Properties predicted by machine learning for possibly hypothetical materials (not simulated directly)

BaSr2Si3Ag6S12 (Cc, no. 9), Va_Si, in the growth that favours it most; ML-r2SCAN+rVV10 with HSE06 band edges (remark: further charges may be stable); formation energy with Fermi level in mid gap 0.62 eV
HgP4 (P41212), Si on P's site, in the growth that favours it most; ML-r2SCAN with HSE06 band edges (remark: further charges may be stable); formation energy with Fermi level in mid gap 0.67 eV
SrCuScSe3 (strontium copper scandium selenide) (P21/m, no. 11), Pr_Sr, in the growth that favours it most; ML-r2SCAN with HSE06 band edges (remark: further charges may be stable); formation energy with Fermi level in mid gap 0.37 eV
SiS2 (Ibam), Cl on S's site, in the growth that favours it most; ML-r2SCAN+rVV10 with HSE06 band edges (remark: further charges may be stable); formation energy with Fermi level in mid gap 1.75 eV
LaTa3O9 (lanthanum tantalum oxide) (C2/m, no. 12), N_O, in the growth that favours it most; ML-r2SCAN with HSE06 band edges (remark: further charges may be stable); formation energy with Fermi level in mid gap 2.10 eV
AlSe (aluminum selenide) (C2/m, no. 12), Se_Al, in the growth that favours it most; ML-r2SCAN+rVV10 with HSE06 band edges (remark: further charges may be stable); formation energy with Fermi level in mid gap 2.11 eV
As2S3 (P-1, no. 2), Cd_As; an ML model of the study of a defect (r2SCAN+rVV10, against HSE06's band edges, with one trapped carrier's self-interaction removed) (remark: further charges may be stable); defect's formation energy in mid-gap, under the growth that favours it 1.16 eV
BaYbO2(SO3)F (Pbca), interstitial F, in the growth that favours it most; ML-r2SCAN with HSE06 band edges (remark: further charges may be stable); formation energy with Fermi level in mid gap 1.57 eV
fluorite CaF2, Nd_Ca, in the growth that favours it most; ML-r2SCAN with HSE06 band edges (remark: further charges may be stable); formation energy with Fermi level in mid gap -2.35 eV
MgTiIrAl (F-43m), Ga on Al's site, in the growth that favours it most; ML-r2SCAN with HSE06 band edges (remark: further charges may be stable); formation energy with Fermi level in mid gap 0.10 eV
CsLiSnS2 (cesium lithium tin sulfide) (C2/m, no. 12), Sc_Sn, in the growth that favours it most; ML-r2SCAN+rVV10 with HSE06 band edges (remark: further charges may be stable); formation energy with Fermi level in mid gap 1.54 eV
MgTl2CuO5 (magnesium thallium copper oxide) (P-421m, no. 113), La_Cu, in the growth that favours it most; ML-r2SCAN with HSE06 band edges (remark: further charges may be stable); formation energy with Fermi level in mid gap 1.31 eV
Sr3Cr2O9 (strontium chromium oxide) (C2/c, no. 15), Va_O, in the growth that favours it most; ML-r2SCAN with HSE06 band edges (remark: further charges may be stable); formation energy with Fermi level in mid gap -0.37 eV
LaMg2GeO6 (Cm, no. 8), Va_Mg, in the growth that favours it most; ML-r2SCAN with HSE06 band edges (remark: further charges may be stable); formation energy with Fermi level in mid gap 2.50 eV
MgIn2S4 (Fd-3m), Cr on Mg's site, in the growth that favours it most; ML-r2SCAN with HSE06 band edges (remark: further charges may be stable); formation energy with Fermi level in mid gap 0.73 eV
Al2SnO5 (aluminum tin oxide) (Cmcm, no. 63), Cu_i; an ML model of the study of a defect (r2SCAN, against HSE06's band edges) (remark: further charges may be stable); defect's formation energy in mid-gap, under the growth that favours it 1.14 eV
Mg2C3 (magnesium carbide) (Pnnm, no. 58), Li_i; an ML model of the study of a defect (r2SCAN, against HSE06's band edges) (remark: further charges may be stable); defect's formation energy in mid-gap, under the growth that favours it 0.35 eV
HgMg3Te4 (mercury magnesium telluride) (P-4m2, no. 115), Zn_Mg, in the growth that favours it most; ML-r2SCAN+rVV10 with HSE06 band edges (remark: further charges may be stable); formation energy with Fermi level in mid gap 0.05 eV
SrCN2 (R-3m), La on Sr's site, in the growth that favours it most; ML-r2SCAN with HSE06 band edges (remark: further charges may be stable); formation energy with Fermi level in mid gap -0.37 eV
SrLaAgSe2S (Cmcm, no. 63), Mg_La, in the growth that favours it most; ML-r2SCAN+rVV10 with HSE06 band edges (remark: further charges may be stable); formation energy with Fermi level in mid gap 0.80 eV
InAlAs2 (indium aluminum arsenide) (P-4m2, no. 115), Fe_In, in the growth that favours it most; ML-r2SCAN+rVV10 with HSE06 band edges (remark: further charges may be stable); formation energy with Fermi level in mid gap 1.01 eV
Na3OBr antiperovskite, Va_Na; an ML model of the study of a defect (r2SCAN+rVV10, against HSE06's band edges, with one trapped carrier's self-interaction removed) (remark: further charges may be stable); defect's formation energy in mid-gap, under the growth that favours it 0.83 eV
CaAl2O4 (calcium aluminum oxide) (P21, no. 4), Cl_O, in the growth that favours it most; ML-r2SCAN with HSE06 band edges (remark: further charges may be stable); formation energy with Fermi level in mid gap 0.97 eV
WMoSe2S2 (P-6m2, no. 187), W_Mo, in the growth that favours it most; ML-r2SCAN+rVV10 with HSE06 band edges (remark: further charges may be stable); formation energy with Fermi level in mid gap -0.03 eV
InSb (indium antimonide) (F-43m, no. 216), H_i, in the growth that favours it most; ML-r2SCAN+rVV10 with HSE06 band edges (remark: further charges may be stable); formation energy with Fermi level in mid gap 1.66 eV
ZrNiSn (F-43m), Fe on Sn's site, in the growth that favours it most; ML-r2SCAN with HSE06 band edges (remark: further charges may be stable); formation energy with Fermi level in mid gap 2.17 eV
BeGeTe2 (R-3m, no. 166), Va_Te, in the growth that favours it most; ML-r2SCAN+rVV10 with HSE06 band edges (remark: further charges may be stable); formation energy with Fermi level in mid gap 2.04 eV
MgZnSe2 (magnesium zinc selenide) (Cm, no. 8), I_Se, in the growth that favours it most; ML-r2SCAN+rVV10 with HSE06 band edges (remark: further charges may be stable); formation energy with Fermi level in mid gap 0.43 eV
Bi2Te2S (Pnma, no. 62), S_i, in the growth that favours it most; ML-r2SCAN+rVV10 with HSE06 band edges (remark: further charges may be stable); formation energy with Fermi level in mid gap 1.05 eV
MgHf2O5 (magnesium hafnium oxide) (Cmcm, no. 63), Ba_Mg, in the growth that favours it most; ML-r2SCAN with HSE06 band edges (remark: further charges may be stable); formation energy with Fermi level in mid gap 2.37 eV
BaCu3InS4 (barium copper indium sulfide) (Ama2, no. 40), Va_S, in the growth that favours it most; ML-r2SCAN with HSE06 band edges (remark: further charges may be stable); formation energy with Fermi level in mid gap 1.44 eV
Mg2Al4SiTe4O6 (Pnma, no. 62), Te_i, in the growth that favours it most; ML-r2SCAN with HSE06 band edges (remark: further charges may be stable); formation energy with Fermi level in mid gap 2.74 eV